| formula | space group | case | functional | remark | result |
|---|---|---|---|---|---|
| Al3LaZn | I4mm | - | ML-r2SCAN meta-GGA | - | ρ(300 K) 20.3 uOhm cm |
| Pb3Nb on an a-Al2O3 substrate | - | - | ML-r2SCAN meta-GGA | a learned potential made the glass; this method failed a lab check | metal gate effective work function 4.14 eV |
| CuLa6Si2(3 2 3) | Immm | - | ML-r2SCAN+rVV10 | - | surface energy γ 1.01 J m-2 |
| In2Sb4Se9 | P-3c1 | - | ML-HSE06+D3 | - | estimated energy gap 0.33 eV |
| Al2HfN4Zn | I-4 | - | ML-r2SCAN meta-GGA | - | bulk modulus 180 GPa |
| MgF2 (magnesium fluoride) | P42/mnm | (2 1 0) facet | ML-r2SCAN meta-GGA | - | surface energy γ 0.91 J m-2 |
| F3Fr2Rb | Immm | - | ML-r2SCAN meta-GGA | - | G 9.7 GPa |
| Ca4Cl2N8Sr | Pmma | - | ML-r2SCAN meta-GGA | - | estimated energy gap 0.24 eV |
| amorphous Al49Si43Y8 oxide | - | - | ML-r2SCAN meta-GGA | a learned potential made the glass | formation energy -3.08 eV atom⁻¹ |
| C (carbon) | R-3m | dilute Sn on a lattice site | ML-r2SCAN+rVV10 | - | ΔH_sol (elemental solute reference) 4.46 eV |
| HfRh on c-BN(110) | - | - | ML-r2SCAN with HSE06 band edges | this method failed a lab check | electron Schottky barrier 3.03 eV |
| trigonal Er2O2Se(0001) deposited on cubic Si(111) | - | - | ML-r2SCAN+rVV10 with HSE06 band edges | 4f levels left out | hole barrier from Er2O2Se into Si -1.38 eV |
| Cl12La7Mn | R-3m | - | ML-r2SCAN+rVV10 | - | electron band mass 3.8 m₀ |
| β-(Al0.625Ga0.375)2O3/β-Al0.75In0.25GaO3 heterojunction, pseudomorphic on β-Al0.25In0.25Ga1.5O3(−201) | - | - | an ML model of a dielectric-dependent hybrid with spin–orbit coupling | this method failed a lab check | electron barrier from β-Al1.25Ga0.75O3 into β-Al0.75In0.25GaO3 -0.45 eV |
| Ca3P2 (calcium phosphide) | Ia-3 | (1 1 1) facet | ML-RPBE | - | RPBE ΔE_ads(*H) 0.33 eV |
| Na2BaThSe4 | Pca21 | - | ML-r2SCAN+rVV10 | - | electron band mass 0.90 m₀ |
| BaSe (barium selenide) | P-6m2 | (10-10) facet | ML-r2SCAN meta-GGA | - | IP 4.40 eV |
| amorphous Al54Ir38N8 oxide | - | - | ML-r2SCAN+rVV10 | a learned potential made the glass | formation energy -2.38 eV atom⁻¹ |
| LaMn4Zn8(1 0 0) | I4/mmm | - | ML-r2SCAN meta-GGA | - | surface energy γ 1.25 J m-2 |
| glassy Al0.62Si0.31Ta0.04La0.03O1.69 | - | - | ML-r2SCAN meta-GGA | a learned potential made the glass | formation energy -3.06 eV atom⁻¹ |
| amorphous Ho0.7P0.3O1.8 on InAs | - | - | ML-r2SCAN with hybrid band edges | a learned potential made the glass; this method failed a lab check; 4f levels left out | conduction-band offset ΔE_c (barrier for electrons) 4.10 eV |
| HfIrNa2O5 | P42/mcm | - | ML-r2SCAN meta-GGA | - | ΔE_f -2.07 eV atom⁻¹ |
| PbSc2O4 | Pnma | - | ML-r2SCAN meta-GGA | - | ΔE_f -3.04 eV atom⁻¹ |
| CrNi12Si3 | P4/mmm | - | ML-r2SCAN meta-GGA | - | bulk modulus 229 GPa |
| CoGa8(02-21) | R-3 | - | ML-r2SCAN meta-GGA | - | surface energy γ 0.60 J m-2 |
| K2CuVSe4 | Fddd | (011) surface | ML-r2SCAN+rVV10 | - | surface energy γ 0.25 J m-2 |
| Ba2InScSe5 | Cmc21 | - | ML-r2SCAN+rVV10 | - | Tr(κ_L)/3 of the isotopically pure material at room temperature (BTE, r2SCAN functional) 1.66 W/mK |
| B3BaBr3F18Sr5 | P-1 | - | ML-HSE06 hybrid DFT | - | estimated energy gap 6.16 eV |
| CdMg2SSe2 | Cmc21 | S vacancy | ML-r2SCAN with HSE06 band edges | further charges may be stable | (0/-) thermodynamic transition level above the valence band edge 3.29 eV |
| BaCuO2 (barium cuprate) | Cmcm | - | ML-r2SCAN+U | - | direction-averaged coefficient of linear thermal expansion (CLTE) at room temperature 12.5 ppm/°C |
| C32H22F2N6NiS4 | P-1 | - | ML-r2SCAN+rVV10 | - | ΔE_f -0.02 eV atom⁻¹ |
| Bi4SbSe7 | C2/m | - | ML-r2SCAN+rVV10 | - | ω_p 2.08 eV |